Estimated by a model fitted to DFT

Compound  Functional  Remark  Result
film of hexagonal GaS(0001) on antiperovskite Na3OCl(100)  ML-r2SCAN+rVV10  -  work of separation per unit area 0.4 J/m^2
Ce(001) on top of Sc-terminated aluminium diboride-type ScB2(11−21)  ML-r2SCAN+rVV10  this method has passed no lab check, and failed one on pairs that react  interface separation energy 2.2 J/m^2
P21/c LaVO4(001) on P-3m1 BaMg2P2(0001)  ML-r2SCAN+rVV10  -  work of separation per unit area 0.8 J/m^2
film of tetragonal TiAl3(001) on cubic Rb2Se(110)  ML-r2SCAN+rVV10  this method failed a lab check: work of separation  work of separation per unit area 0.8 J/m^2
film of cubic TiC(100) on rock-salt NaI(100)  ML-r2SCAN+rVV10  this method failed a lab check: work of separation  work of separation per unit area 0.3 J/m^2
Ca(111) on top of rock salt-type KCl(110)  ML-r2SCAN+rVV10  this method failed a lab check: a work of adhesion's change between two substrates  interface separation energy 0.5 J/m^2
film of cubic BeSe(111)A on trigonal La2O2Se(0001)  ML-r2SCAN+rVV10  -  work of separation per unit area 1.6 J/m^2
film of cubic CaSe(100) on cubic InSb(100)  ML-r2SCAN+rVV10  -  work of separation per unit area 0.4 J/m^2
film of cubic BaMoO3(110) on cubic SrPd2(111)  ML-r2SCAN+rVV10  -  work of separation per unit area 1.2 J/m^2
I4/mmm In(001) on P42/mnm GeO2(100)  ML-r2SCAN+rVV10  this method failed a lab check: work of separation  work of separation per unit area 0.4 J/m^2
film of rhombohedral RbLuSe2(10-14) on monoclinic Mg3P2O8(011)  ML-r2SCAN+rVV10  -  work of separation per unit area 0.6 J/m^2
film of orthorhombic Ag3Sn(100) on monoclinic Ni3Sn4(100)  ML-r2SCAN+rVV10  -  work of separation per unit area 2.1 J/m^2